{"compound": "zirconium in molybdenum at 450 K", "method": "ML-DFT (r2SCAN)", "segregation free energy at grain boundaries (ΔF_seg) [eV]": -0.66}
{"compound": "iodine in nickel at 650 K", "method": "ML-DFT (r2SCAN)", "segregation free energy at grain boundaries (ΔF_seg) [eV]": -1.32}
{"compound": "Sr in Ni at 600 K", "method": "ML-DFT (r2SCAN)", "segregation free energy at grain boundaries (ΔF_seg) [eV]": -2.19}
{"compound": "Pb in Rh at 500 K", "method": "ML-DFT (r2SCAN)", "segregation free energy at grain boundaries (ΔF_seg) [eV]": -0.89}